Estimates for ideal, clean interfaces

At the estimated r²SCAN+rVV10 level, a Bi4Si3O12(110)/Sr2SnS4(100) stack shows a work of separation W_sep of 0.66 J m-2. According to estimated r²SCAN+rVV10, Fd-3m MgCu2(110) on R-3m CuAlO2(01-12) (remark: this method failed a lab check: work of separation) has a work of separation W_sep of 1.2 J m-2. At the estimated r²SCAN+rVV10 level, a V3Ge(100)/SmRh(110) stack shows a work of separation W_sep of 3.17 J m-2. According to estimated r²SCAN+rVV10, Pm-3m LaPd3(100) on I41/amd YPO4(110) (remark: this method failed a lab check: work of separation) has a work of separation W_sep of 0.9 J m-2. At the estimated r²SCAN+rVV10 level, P4/mbm Nb3B2(111) on I-42d ZnCN2(100) (remark: this method failed a lab check: work of separation) shows a work of separation W_sep of 1.34 J m-2. At the estimated r²SCAN+rVV10 level, a BaO2(110)/RbF(100) stack shows a work of separation W_sep of 0.32 J m-2. At the estimated r²SCAN+rVV10 level, a V3B4(001)/Ti3InN(100) stack shows a work of separation W_sep of 6.62 J m-2. According to estimated r²SCAN+rVV10, a Si2N2O(110)/KAlF4(001) stack has a work of separation W_sep of 1.12 J m-2.